## ordered Zr0.5Ti1.5Ge in I4mm
ML-DFT-r2SCAN results
crystal binding energy relative to isolated atoms: 5.3 eV atom⁻¹

## Ba3Sm4O9 in P-3m1
ML-DFT-r2SCAN results
remark: 4f levels left out
estimated volumetric deformation potential of the energy gap: -1.5 eV